Estimates from a network trained on simulations for known or invented materials:

Calculations on AlSnCl5 in P21, #4 with ML-r²SCAN yield a bulk modulus K of 8.0 GPa.